{"formula": "andalusite-type Al₂GeO₅", "xc": "ML-r2SCAN+U, with HSE06's ε∞", "low-frequency dielectric constant": 7.4}
{"formula": "Zr₃O₃N₂", "sg": "Cm", "xc": "ML-r²SCAN", "low-frequency dielectric constant": 19.3}
{"formula": "Ag3CrO3F3", "sg": "R3", "xc": "ML-r²SCAN", "low-frequency dielectric constant": 12.4}
{"formula": "Tl2HgS2", "sg": "P-1", "xc": "ML-r²SCAN", "low-frequency dielectric constant": 23.0}
{"formula": "MgScCrSe₄", "sg": "Imma", "xc": "ML-r2SCAN and PBEsol+U", "low-frequency dielectric constant": 14.3}
{"formula": "Fe3(TeO4)2(OH)5·2H2O", "sg": "P1", "xc": "ML-r2SCAN+U+rVV10 and HSE06", "low-frequency dielectric constant": 9.8}
{"formula": "Ba₂SiGeAs₂P₂", "sg": "I-4", "xc": "ML-r²SCAN", "low-frequency dielectric constant": 17.0}
{"formula": "Tl₇Sc₉O₂₄", "sg": "P-1", "xc": "ML-r²SCAN", "low-frequency dielectric constant": 26.6}
{"formula": "HgSnTeO6", "sg": "P-31c", "xc": "ML-r²SCAN", "low-frequency dielectric constant": 12.2}
{"formula": "Ge₄H₁₀Cl₂FeB₂", "sg": "C2/c", "xc": "ML-r2SCAN+rVV10 and HSE06", "low-frequency dielectric constant": 5.98}
{"formula": "CaHf₃Mg₂Sc₄Pt₇O₂₈", "sg": "Cmmm", "xc": "ML-r2SCAN+U, with HSE06's ε∞", "low-frequency dielectric constant": 16.0}
{"formula": "neodymium oxytelluride", "sg": "P312", "xc": "ML-r²SCAN", "low-frequency dielectric constant": 16.1}
{"formula": "Pr2NCl3", "sg": "Ibam", "xc": "ML-r2SCAN+rVV10", "low-frequency dielectric constant": 12.0}
{"formula": "sodium thioarsenate", "sg": "I-43m", "xc": "ML-r²SCAN", "low-frequency dielectric constant": 11.7}
{"formula": "Er2W4O11", "sg": "C2/c", "xc": "ML-r²SCAN", "low-frequency dielectric constant": 17.8}
{"formula": "Cu2GaGeO4", "sg": "P-3m1", "xc": "ML-r2SCAN+U and HSE06", "low-frequency dielectric constant": 9.4}
{"formula": "BiSnTaO6", "sg": "P4/n", "xc": "ML-r²SCAN", "low-frequency dielectric constant": 46.7}
{"formula": "LiCe2MnO6", "sg": "P-1", "xc": "ML-r2SCAN and HSE06", "low-frequency dielectric constant": 26.1}
{"formula": "C10H16CdN2O4S4", "sg": "P-1", "xc": "ML-r2SCAN and r2SCAN+rVV10", "low-frequency dielectric constant": 4.60}
{"formula": "CaCd₃O₄", "sg": "Cmmm", "xc": "ML-r2SCANh", "low-frequency dielectric constant": 16.0}
{"formula": "KAgNb₄Se₂S₂₀", "sg": "P1", "xc": "ML-HSEsol", "low-frequency dielectric constant": 7.9}
{"formula": "Ga2TeS2", "sg": "I41md", "xc": "ML-r2SCAN and r2SCAN+rVV10", "low-frequency dielectric constant": 8.5}
{"formula": "sodium hydride", "sg": "P6₃/mmc", "xc": "ML-r²SCAN", "low-frequency dielectric constant": 6.9}
{"formula": "LiB₃N", "sg": "P2₁/c", "xc": "ML-r²SCAN", "low-frequency dielectric constant": 9.5}
{"formula": "Be3Zn3CdHg3Te11", "sg": "P1", "xc": "ML-r²SCAN", "low-frequency dielectric constant": 13.3}
{"formula": "LaBi₂O₄I", "sg": "P4/mmm", "xc": "ML-r²SCAN", "low-frequency dielectric constant": 34.2}
{"formula": "Tl2CeNpS4", "sg": "I4/mcm", "xc": "ML-r2SCAN and r2SCAN+rVV10", "low-frequency dielectric constant": 25.1}
{"formula": "pentahydrite (MgSO₄·5H₂O)", "xc": "ML-r2SCAN+U+rVV10 and HSE06", "low-frequency dielectric constant": 5.01}
{"formula": "MgZn₈Cd₇O₁₆", "sg": "P-1", "xc": "ML-r²SCAN", "low-frequency dielectric constant": 13.0}
{"formula": "ordered Mg₀.₅Hg₀.₅S", "sg": "R-3m", "xc": "ML-r2SCAN and r2SCAN+rVV10", "low-frequency dielectric constant": 8.3}
{"formula": "CdNbO₃", "sg": "P-1", "xc": "ML-r2SCAN+U and HSE06", "low-frequency dielectric constant": 26.2}
{"formula": "SrZn(CO₃)₂", "sg": "R-3", "xc": "ML-r²SCAN", "low-frequency dielectric constant": 10.0}